# Output of a DFT surrogate for real and hypothetical materials (not simulated directly)

rhombohedral HgZn6O7 (R3, #146), O vacancy migration, ion charge: -2, path: the easiest by ML-r2SCAN on a learned potential's paths → migration energy ΔE_m 1.12 eV
Ca3MoO6 (P21/c), (110) surface by an ML model of the study of adsorption in HSE06 (starting from r2SCAN's structures) → energy of adsorption of CH3 from the Heyd–Scuseria–Ernzerhof (HSE06) functional 0.32 eV
YSc2GaO (P4/mmm), (102) surface by ML-r2SCAN+rVV10 → surface energy γ 1.50 J m⁻²
orthorhombic CaB2S4(010) surface (Pbcn, #60), from the bulk band edges by ML-DFT-r2SCAN → IP 6.19 eV
Rh2Ge/Si(110) contact by ML-DFT-r2SCAN → interfacial energy σ -0.82 J m⁻²
tetragonal Ba2ZrO4 (I4/mmm, #139), Tm at the Ba position (Tm_Ba) by ML-DFT-HSE06 (remark: further charges may be stable; 4f levels left out) → donor level (+1/0) above E_v 4.66 eV
tetragonal Nb5Pt3(211) surface (I4/mcm, #140) by ML-DFT-r2SCAN → workfunction 4.23 eV
cubic Y12Co6Cu (Im-3, #204) by ML-DFT-r2SCAN → plasma frequency 1.51 eV
monoclinic MgPt3In5 (C2/c, #15) by ML-DFT-r2SCAN → estimated band gap 0.00 eV
amorphous In39Ge23Co22Mg16 oxide by ML-r2SCAN+rVV10 (remark: a learned potential made the glass) → ρ 5.56 g/cm³
PbCuScTe2Se (Pbca) by ML-r2SCAN and r2SCAN+rVV10 → ε(0) 43.9
Cu2MnGeS4 (Pmn21), (010) surface, from the bulk band edges by ML-DFT-HSE06 → IP 5.84 eV
amorphous As0.33Sb0.08Se0.17S0.42 by ML-r2SCAN+D3 (remark: a learned potential made the glass) → formation energy per atom -0.07 eV/atom
amorphous As0.6Sb0.11Te0.29 by ML-r2SCAN+D3 (remark: a learned potential made the glass) → estimated electronic band gap ignoring tail states 1.07 eV
monoclinic Ca8Pd2Pt (Cm, #8) by ML-DFT-r2SCAN → bulk modulus B_0 29.6 GPa
amorphous SiO2/HfO2 gate stack with 75% Ta–25% P oxide dipole layer by ML-DFT-r2SCAN (remark: a learned potential made the glass; this method failed a lab check; the HfO2 is largely crystalline) → V_th shift -0.307 V
SrGdMnGaO6 (P21) by ML-r2SCAN+U → conduction-band effective mass 1.80 m_e
Pm-3m NbRh3(111) on P63/mmc BN(0001) by ML-r2SCAN+rVV10 with HSE06 band edges (remark: this method failed a lab check) → φ_Bn 2.51 eV
tetragonal Ti5VNi4 (P4/m, #83) by ML-DFT-r2SCAN → plasma frequency 2.59 eV
tetragonal La2Pt3InSi4 (P-4m2, #115) by ML-DFT-r2SCAN → bulk modulus B_0 134 GPa
monoclinic SrFeAs2O7 (P21/c, #14) by ML-DFT-r2SCAN (remark: without LO-TO splitting) → highest-frequency Γ mode without LO–TO splitting 901 1/cm
Tl(0001) on MgSiN2(100) (β-NaFeO2 structure) by ML-r2SCAN+rVV10 (remark: this method failed a lab check) → separation work 0.96 J m⁻²
Cr(110)/TaB(111) (CrB type) by ML-r2SCAN+rVV10 (remark: this method failed a lab check) → separation work 4.59 J m⁻²
amorphous Hf0.76Ba0.24O1.76 by ML-r2SCAN+rVV10 (remark: a learned potential made the glass) → formation energy per atom -3.65 eV/atom